Calculated results with some random noise added

[approximate HSE06] wurtzite AlN, Ca_Al-Zn_Al pair: charge-conserving binding energy for Ca_Al(0) + Zn_Al(0) → Ca_Al–Zn_Al(0) = 0.57 eV
[approximate HSE06] cubic diamond (C), Si_C-V_C complex: complex binding energy, Si_C(0) + v_C(-2) → Si_C–v_C(-2) = 8.43 eV
[approximate HSE06] wurtzite GaN [P63mc], one As atom in place of a host N atom with one N atom in an interstitial position as its nearest neighbour: neutral-state association energy = -0.15 eV
[approximate HSE06] 3C-SiC, complex of the carbon vacancy and a missing carbon atom: association energy for v_C(0) + v_C(0) → v_C–v_C(0) = 1.38 eV